niobium oxyphosphate (C2/m, No. 12), (100) surface plane, from the bulk band edges
functional: ML-HSE06
ionization potential: 10.13 eV

calcium nitride bromide (R-3m, No. 166), (0001) surface plane, from the bulk band edges
functional: ML-r2SCAN
ionization potential: 5.76 eV

Cs₁₂IBr₂O₁₅ (I4, No. 79), (130) surface plane, from the bulk band edges
functional: ML-HSE06
ionization potential: 3.99 eV

defect stannite cadmium indium telluride, (102) surface plane, from the bulk band edges
functional: ML-HSE06
ionization potential: 5.78 eV

diphosphorus triselenide (C2/m, No. 12), (131) surface plane, from the bulk band edges
functional: ML-HSE06
ionization potential: 5.40 eV

Sr₃Sc₂O₅S (P4/mmm, No. 123), (113) surface plane, from the bulk band edges
functional: ML-r2SCAN
ionization potential: 3.40 eV

K3Ba3La2YS9 (P-31c), (10-10) surface, from the bulk band edges
functional: ML-HSE06
ionization potential: 4.49 eV

TlVP2O7 (P21/c), (100) surface, from the bulk band edges
functional: ML-r²SCAN+U
ionization potential: 5.99 eV

osmium tetrachloride (Pbca, No. 61), (010) surface plane, from the bulk band edges
functional: ML-r²SCAN+rVV10
ionization potential: 6.69 eV

Al29GeAs7P22 (P21), (20-1) surface, from the bulk band edges
functional: ML-r2SCAN
ionization potential: 5.40 eV

Ca₂SrS₃ (P-3m1, No. 164), (10-11) surface plane, from the bulk band edges
functional: ML-r2SCAN
ionization potential: 4.78 eV

NdAlO3 (Pnma), (101) surface, from the bulk band edges
functional: ML-r2SCAN
remark: 4f levels left out
ionization potential: 6.14 eV

Nb2Mo2O11 (R-3m), (0001) surface, from the bulk band edges
functional: ML-HSE06
ionization potential: 9.55 eV

NaSc₂AgTe₄ (Cmcm, No. 63), (041) surface plane, from the bulk band edges
functional: ML-HSE06
ionization potential: 4.78 eV

barium hydroxide (P2₁/c, No. 14), (11-1) surface plane, from the bulk band edges
functional: ML-r2SCAN
ionization potential: 5.13 eV

Ga₂ZrO₅ (Cmcm, No. 63), (010) surface plane, from the bulk band edges
functional: ML-r2SCAN
ionization potential: 8.05 eV

BaSrCdAsP (Cmc2₁, No. 36), (010) surface plane, from the bulk band edges
functional: ML-HSE06
ionization potential: 2.94 eV

SrTiSi₂O₇ (P2₁/c, No. 14), (001) surface plane, from the bulk band edges
functional: ML-r2SCAN
ionization potential: 7.53 eV

AgMgInF₆ (P-31c, No. 163), (10-13) surface plane, from the bulk band edges
functional: ML-HSE06
ionization potential: 8.01 eV

Ra₃GdInS₆ (R-3c, No. 167), (10-10) surface plane, from the bulk band edges
functional: ML-r²SCAN+rVV10
ionization potential: 4.24 eV

BaAg2CdV2O8 (P-3), (0001) surface, from the bulk band edges
functional: ML-HSE06
ionization potential: 6.26 eV

Tm(OH)2Cl (P21/m), (100) surface, from the bulk band edges
functional: ML-r²SCAN+rVV10
remark: 4f levels left out
ionization potential: 7.55 eV

Mg₂Sc₃CuW₂O₁₃ (P-1, No. 2), (113) surface plane, from the bulk band edges
functional: ML-HSE06
ionization potential: 5.94 eV

BaNi₄O₈ (R-3m, No. 166), (0001) surface plane, from the bulk band edges
functional: ML-r2SCAN
ionization potential: 2.18 eV

TaAsO₄ (P2₁/m, No. 11), (001) surface plane, from the bulk band edges
functional: ML-r²SCAN+rVV10
ionization potential: 6.91 eV

trirutile-type lithium hexafluorogermanate, (100) surface plane, from the bulk band edges
functional: ML-r2SCAN
ionization potential: 10.64 eV

Nb₂RuPtBi₂ (I-42d, No. 122), (110) surface plane, from the bulk band edges
functional: ML-HSE06
ionization potential: 4.38 eV

Al3BAs2S7 (I222), (001) surface, from the bulk band edges
functional: ML-r²SCAN+rVV10
ionization potential: 5.95 eV

bixbyite thulium oxide, (111) surface plane, from the bulk band edges
functional: ML-r2SCAN
remark: 4f levels left out
ionization potential: 6.33 eV

ScCuOSe (P4/nmm, No. 129), (100) surface plane, from the bulk band edges
functional: ML-r2SCAN
ionization potential: 4.18 eV

yttrium niobate (I4₁/a, No. 88), (112) surface plane, from the bulk band edges
functional: ML-r2SCAN
ionization potential: 7.69 eV

beryllium oxide (P6₃/m, No. 176), (0001) surface plane, from the bulk band edges
functional: ML-r2SCAN
ionization potential: 7.83 eV